Rough figures, taken from calculations and perturbed at random.

Turning to B on Ga's site next to Zn on Ga's site in wurtzite GaN (P63mc), the approximate r2SCAN E<sub>rel</sub> (lowest found at r = 4.5 Å, q = -1, zero at the nearest pair) amounts to about 0.28 eV.
Based on approximate r2SCAN, the E<sub>rel</sub> (lowest found at r = 4.92 Å, q = -2, zero at the nearest pair) for Lu on Hf's site next to N on O's site in monoclinic HfO2 (P21/c) is estimated at about -0.1 eV.
Within the approximate r2SCAN approximation, the E<sub>rel</sub> (lowest found at r = 3.61 Å, q = +1, zero at the nearest pair) for the C<sub>Si</sub>–N<sub>C</sub> center in 3C-silicon carbide takes the value about 0.03 eV.
For the Lu<sub>Hf</sub>–N<sub>O</sub> center in baddeleyite-type hafnium oxide, the approximate r2SCAN E<sub>rel</sub> (lowest found at r = 4.45 Å, q = -2, zero at the nearest pair) is -0.19 eV.
We report the approximate r2SCAN E<sub>rel</sub> (lowest found at r = 3.98 Å, q = -1, zero at the nearest pair) for the C<sub>S</sub>–Re<sub>Mo</sub> center in 2H-molybdenum disulfide as 0.6 eV.
The table lists the approximate r2SCAN E<sub>rel</sub> (lowest found at r = 4.77 Å, q = -1, zero at the nearest pair) for the P<sub>S</sub>–Se<sub>S</sub> center in molybdenite (molybdenum disulfide) (P6<sub>3</sub>/mmc, hexagonal) (remark: P_S–Se_S(-1) has its parts in two layers) as -0.2 eV.
The approximate r2SCAN prediction for the E<sub>rel</sub> (lowest found at r = 4.47 Å, q = -2, zero at the nearest pair) of the C<sub>O</sub>–Si<sub>Hf</sub> center in ferroelectric orthorhombic hafnium oxide is about 0.99 eV.
We report the approximate r2SCAN E<sub>rel</sub> (lowest found at r = 4.54 Å, q = +1, zero at the nearest pair) for the Nb<sub>Hf</sub>–Zr<sub>Hf</sub> center in monoclinic hafnium oxide (P2<sub>1</sub>/c, monoclinic) as about 0.02 eV.
Approximate r2SCAN puts the E<sub>rel</sub> (lowest found at r = 4.9 Å, q = -2, zero at the nearest pair) for the O<sub>P</sub>–V<sub>In</sub> center in InP (indium phosphide) (remark: O_P–v_In can rearrange into a lower defect) at about 1.06 eV.
In approximate r2SCAN, the E<sub>rel</sub> (lowest found at r = 4.05 Å, q = -2, zero at the nearest pair) associated with the C<sub>O</sub>–Ti<sub>Zr</sub> center in monoclinic zirconia (P2<sub>1</sub>/c, monoclinic) is 0.7 eV.
Approximate r2SCAN predicts the E<sub>rel</sub> (lowest found at r = 4.71 Å, q = 0, zero at the nearest pair) for the Ga<sub>Ge</sub>–N<sub>Ge</sub> center in Ge (germanium) to be 0.61 eV.
For the Al<sub>Hf</sub>–V<sub>O</sub> center in baddeleyite-type hafnium oxide, approximate r2SCAN gives the E<sub>rel</sub> (lowest found at r = 3.92 Å, q = +1, zero at the nearest pair) as 0.8 eV.
As for the C<sub>O</sub>–Ti<sub>Hf</sub> center in HfO<sub>2</sub> (hafnium oxide) (Pca2<sub>1</sub>, orthorhombic), the E<sub>rel</sub> (lowest found at r = 4.0 Å, q = -2, zero at the nearest pair) with approximate r2SCAN comes out at about 0.72 eV.
